Surrogate-model predictions

diamond cubic Si (space group Fd-3m), complex of substitutional Lu on the Si sublattice and the Si vacancy by estimated HSE06 -> binding energy for E_F pinned at the valence band's top 2.84 eV
4H-SiC (space group P63mc), Nb atom occupying a C site next to a F_i interstitial by surrogate HSE06 -> fixed-charge binding energy (q = +1) 1.92 eV
SnO (space group P4/nmm), Zr on interstitial sites, q = +2, tetragonal by estimated r2SCAN -> rate-limiting migration barrier 1.13 eV
HfZrO4 (space group Pc), complex of substitutional Fe on the Hf sublattice and Si at a Hf site, an ordered alloy by estimated HSE06 -> binding energy (positive if they attract) (Fe_Hf(+1) + Si_Hf(+1) + h⁺ → Fe_Hf–Si_Hf(+3)) 0.31 eV
bulk 2H-MoS2, Ca on Mo's site next to Cu on Mo's site by ML-predicted HSE06 -> binding energy evaluated at the valence band's top 1.29 eV
β-Ga2O3 (space group C2/m), one Y atom in place of a host Ga atom with the S_O substitutional defect as its nearest neighbour by estimated HSE06 (remark: shallow levels aren't counted) -> transition level for +4/+2 relative to the VBM 1.23 eV
baddeleyite-type HfO2, Be substituting for Hf immediately neighbouring one N atom in an interstitial position by estimated HSE06 (remark: shallow levels aren't counted) -> ε(-3/-5) above the valence band maximum 4.28 eV
monoclinic ZrO2 (space group P21/c), calcium on the zirconium site paired with hafnium on the zirconium site by surrogate HSE06 -> pair binding energy for a Fermi level at the conduction band's bottom 0.02 eV
rutile SnO2 (space group P42/mnm), F on O's site next to interstitial vanadium (V, which isn't a vacancy) by estimated HSE06 -> complex binding energy (positive = bound) for neutral pair from neutral constituents 0.22 eV
In2O3 (space group Ia-3), interstitial C diffusion, bixbyite, charge +2 by surrogate r2SCAN -> long-range migration barrier 1.45 eV
α-quartz SiO2 (space group P3221), first-neighbour pair formed by B on the Si sublattice and interstitial Fe by surrogate HSE06 -> fixed-charge binding energy (q = +1) 3.04 eV
θ-Al2O3, C replacing an O atom next to a vacant Al site by ML-predicted HSE06 -> binding energy (positive if they attract) (between neutral defects) 6.97 eV